Neural-network predictions for real and hypothetical materials (not first-principles results):

With ML-r2SCAN and r2SCAN+rVV10, we obtain for C2H3BaN8O2 (P-1) a static dielectric constant of 6.0.

Calculations on AgMg2GaS4 (I-42m) with ML-r2SCAN and r2SCAN+rVV10 yield a static dielectric constant of 7.